{"formula": "Si0.477C0.523:H glass (12 at.% H, 2.506 g/cm3)", "xc": "ML-r2SCAN+rVV10", "remark": "a learned potential made the glass", "Young's modulus [GPa]": 227}
{"formula": "Ba3CaGe4C6", "sg": "P4mm", "xc": "ML-r²SCAN", "formation energy [eV per atom]": -0.2}
{"formula": "AlAs (aluminum arsenide)", "sg": "F-43m", "case": "Mg_Al center", "xc": "ML-r2SCAN with HSE06 band edges", "remark": "further charges may be stable", "transition level above valence band (0/-1) [eV]": 0.1}
{"formula": "In4LaAs2", "sg": "I-4m2", "case": "(001) surface", "xc": "ML-r²SCAN", "surface energy [J/m²]": 0.4}
{"formula": "AlTaP2O12S", "sg": "Cc", "xc": "ML-r²SCAN", "formation energy [eV per atom]": -2.5}
{"formula": "In0.25Ga0.75As0.3125Sb0.6875/InAs0.4375P0.5625 heterojunction, strained to In0.25Al0.75As0.25Sb0.75 (001)", "xc": "ML-HSE06 + SOC", "remark": "this method failed a lab check", "hole barrier from the first layer into the second [eV]": 0.6}
{"formula": "aluminum silicon magnesium oxide glass (Si/(Al+Si+Mg) = 0.15, Mg/(Al+Si+Mg) = 0.13)", "xc": "ML-r²SCAN", "remark": "a learned potential made the glass", "predicted gap with tail states [eV]": 4.1}
{"formula": "Al6Ge3Te5S10", "sg": "R-3m", "case": "temperature: 300", "xc": "ML-r2SCAN+rVV10", "mean lattice thermal conductivity with one isotope of each element at 300 K by the Boltzmann equation in r2SCAN [W/(m K)]": 2.9}